Formula & Symmetry & Method & Formation energy from the elements [eV/atom] \\
\hline
Na₃YTe₃ & R3c, #161 & ML-r2SCAN+rVV10 & -1.3 \\